Neural-network predictions for real and hypothetical materials (not calculations):

ML-r²SCAN+rVV10 with HSE06 band edges gives Ba2HfS4(001) (I4/mmm) on a KCl(100) (Fm-3m) substrate an Ev(Ba2HfS4) - Ev(KCl) of 2.75 eV.
ML-r²SCAN+rVV10 gives the (41-50) surface of CsVCl3 in P63cm a surface formation energy of 0.28 J/m^2.